# Surrogate-model predictions for materials that may not exist

We ran ML-r2SCAN+rVV10 with HSE06 band edges on cobalt distannide (100)/strontium nitride bromide (0001), fit 3 (remark: this method failed a lab check) and found that its electron barrier is 1.33 eV. We ran ML-r2SCAN+rVV10 with HSE06 band edges on gold(100)/indium phosphate (011) (remark: this method failed a lab check) and found that its electron barrier is 1.69 eV. When platinum(100)/tungsten diselenide (0001) is calculated with ML-r2SCAN+rVV10 with HSE06 band edges (remark: this method failed a lab check), the electron barrier is 0.85 eV. When indium(101)/copper(I) bromide (110) is calculated with ML-r2SCAN+rVV10 with HSE06 band edges (remark: this method failed a lab check), the electron barrier is 1.16 eV. When P21/c MoO2(100) on P63/mmc GaSe(0001) is calculated with ML-r2SCAN+rVV10 with HSE06 band edges (remark: this method failed a lab check), the electron barrier is 0.69 eV. We ran ML-r2SCAN+rVV10 with HSE06 band edges on TmMg(110)/t-HfO₂(100) (remark: this method failed a lab check; 4f levels left out) and found that its electron barrier is 1.22 eV. We ran ML-r2SCAN+rVV10 with HSE06 band edges on LaPt₂(110)/calcium sulfide (100), fit 2 (remark: this method failed a lab check) and found that its electron barrier is 0.86 eV. We ran ML-r2SCAN+rVV10 with HSE06 band edges on diiridium phosphide (100)/cesium zirconium chloride (100) (remark: this method failed a lab check) and found that its electron barrier is 1.16 eV.